Estimated by a model fitted to DFT

estimated HSE06 gives a silver–sodium defect pair (Ag_Si–Na_Zr) in zircon-type ZrSiO4 a binding energy (positive if they attract) (Fermi level at mid-gap) of -1.77 eV.

ML-HSE06 gives Ca on Sn's site next to interstitial N in rutile SnO2 in P42/mnm a binding energy (positive if they attract) (between neutral defects) of 3.85 eV.

estimated HSE06 predicts that a phosphorus–yttrium defect pair (P_B–Y_B) in h-BN in P63/mmc, #194 has a binding energy (positive if they attract) (P_B(+2) + Y_B(0) → P_B–Y_B(+2)) of 0.71 eV.

ML-predicted HSE06 gives Mg on Ga's site next to interstitial Cr in β-Ga2O3 in C2/m a binding energy (positive if they attract) (Mg_Ga(-1) + Cr_i(+1) → Mg_Ga–Cr_i(0)) of 0.63 eV.